Estimates, from a fitted model

# ML-estimated E_g [eV]; ML-estimated melting point [K]; ML-estimated Debye temperature Θ_D [K]; ML-estimated volume per atom [Å³]
Ce3O7Te 2.9 2172 380 14.80
Sr0.92Eu0.08S 3.2 2250 304 27.3
Cs2S0.06Se0.94 3.1 896 114 44.0
CuGa0.6In0.4Se2 1.3 1248 244 22.8
Cu3Fe4S12Y 0.23 1192 354 17.32
GaAs0.977Zn0.023 1.4 1429 340 22.6
Cs2GeSe3 (Cmc21) 2.3 882 124 37.6
CoPtSb6 0.16 1074 254 24.4
ScCuBiS3 1.0 1218 246 20.6
Sr2Ir0.99Ta0.01O4 (No. 142) 0.46 1922 361 13.89
CdCu3O4 1.3 1284 317 11.37
Hg3K2S4 2.5 969 155 26.3
Zn0.95Mn0.05Se 2.7 1626 266 22.8
AgBP2Se6 2.1 789 174 22.8
Li0.3Cu0.2GeBi1.75Te4 0.37 815 160 30.3
K3NbSe4 2.5 1061 156 32.5
HgS0.9Se0.1 1.2 965 152 24.8
Se0.76Te0.24 1.4 579 159 27.8
CaCd1.98Zn0.02S2 2.2 1370 262 23.4
OPrSbSe2 0.9 1329 213 23.2
GeP4 1.1 894 352 19.30
Ag3FO4W 2.9 921 153 14.48
Ag9As4Rb4S12 2.2 789 163 24.5
Gd3Mg0.47Zn0.03SiS7 2.8 1599 293 21.3